Rough figures, taken from calculations and perturbed at random

monoclinic indium gallium zinc oxide (InGaZnO4) (space group P2/m), Hf–Ga complex (HfIn–GaZn), ordered alloy by approximate HSE -> association energy ((Ga_{Zn}–Hf_{In})^{••} formed from Ga_{Zn}^{•} + Hf_{In}^{•}, energy released on pairing) -0.17 eV
wurtzite GaN, F–As complex (F_{i}–As_{N}) by approximate HSE (remark: the host may rearrange around As_N–F_i(+1); As_N–F_i can rearrange into a lower defect; F_i can rearrange into a lower defect) -> association energy ((As_{N}–F_{i})^{•} formed from As_{N}^{×} + F_{i}^{•}, energy released on pairing) 2.05 eV
monoclinic HfO2 (space group P2_1/c), vacancy–La complex (VO–LaHf) by approximate HSE -> ε(0/+) − E_v 3.71 eV
rutile GeO2, vacancy–F complex (VO–FO) by approximate HSE -> association energy (neutral defects, energy released on pairing) 0.8 eV
zinc-blende GeSi, C–B complex (CSi–BSi), ordered alloy by approximate HSE (remark: B_Si–C_Si(-1) can rearrange into a lower defect; B_Si(-1) can rearrange into a lower defect; C_Si(0) can rearrange into a lower defect) -> association energy (neutral defects, energy released on pairing) -0.31 eV
cubic BAs (space group F-43m), C on As's site next to C on As's site by approximate HSE -> association energy (Fermi level in the middle of the gap, energy released on pairing) -0.45 eV
4H-CSi, H–Be complex (H_{i}–Be_{Si}) by approximate HSE -> E_c − ε(−/0) 3.12 eV
cubic zinc selenide (ZnSe) (space group F-43m), Ge_{i} diffusion, zinc-blende, q = +2 by approximate r²SCAN -> three-dimensional migration energy 0.36 eV
β-Ga2O3 (space group C2/m), H–F complex (H_{i}–F_{O}) by approximate HSE -> association energy (neutral defects, energy released on pairing) 0.52 eV
trigonal lanthanum oxide (La2O3) (space group P-3m1), K_{i} diffusion, hexagonal, q = +1 by approximate HSE -> migration energy barrier E_m parallel to the (0 0 1) plane 0.63 eV
tetragonal O4SiZr (space group I4_1/amd), La_{i} diffusion, zircon-type, q = +3 by approximate HSE (remark: In r2SCAN a form with the displaced host atom further from the guest, or the host further rearranged, lies up to 0.2 eV below the lowest compact form) -> migration energy barrier along the [0 0 1] direction 2.04 eV
zinc-blende GaP, S–Cd complex (SP–CdGa) by approximate HSE -> association energy ((Cd_{Ga}–S_{P})^{×} formed from Cd_{Ga}′ + S_{P}^{•}, energy released on pairing) 0.31 eV
diamond cubic Si (space group Fd-3m), Te on Si's site next to interstitial H by approximate HSE -> association energy ((Te_{Si}–H_{i})^{•} formed from Te_{Si}^{••} + H_{i}′, energy released on pairing) 2.03 eV
cubic magnesium oxide (MgO) (space group Fm-3m), Ti–Al complex (TiMg–AlMg) by approximate HSE -> association energy ((Al_{Mg}–Ti_{Mg})^{•••} formed from Al_{Mg}^{•} + Ti_{Mg}^{••}, energy released on pairing) -0.82 eV
c-BN, vacancy–Be complex (VN–BeB) by approximate HSE (remark: Be_B–v_N(-2) has rearranged away from the named sites) -> ε(2−/−) − E_v 5.92 eV
sapphire (Al2O3), Zn–N complex (ZnAl–NO) by approximate HSE -> ε(2−/−) − E_v 4.11 eV
monoclinic O2Zr (space group P2_1/c), Ge–F complex (GeZr–FO) by approximate HSE -> association energy (Fermi level at the conduction band minimum, energy released on pairing) 0.34 eV
wurtzite AlN (space group P6_3mc), H–Be complex (H_{i}–Be_{Al}) by approximate HSE -> association energy (neutral defects, energy released on pairing) 5.49 eV
rutile O2Sn (space group P4_2/mnm), H–Ga complex (H_{i}–Ga_{Sn}) by approximate HSE -> association energy (neutral defects, energy released on pairing) 3.12 eV
beta-N4Si3, substitutional Zr on the Si site (ZrSi) by approximate HSE (remark: some electrons of Zr_Si(-2) may be the host's own) -> ε(2−/−) − E_v 4.92 eV
2H-Se2W (space group P6_3/mmc), O–N complex (OSe–NSe) by approximate HSE -> E_c − ε(−/0) 1.12 eV
α-Ge, vacancy–Bi complex (VGe–BiGe) by approximate HSE -> association energy (Fermi level in the middle of the gap, energy released on pairing) 1.47 eV
C (space group Fd-3m), Mg migration by the interstitial mechanism, diamond-cubic, charge +2 by approximate r²SCAN -> three-dimensional migration energy 2.39 eV
cubic scandium oxide (Sc2O3) (space group Ia-3), He_{i} diffusion, bixbyite, q = 0 by approximate r²SCAN -> three-dimensional migration energy 1.01 eV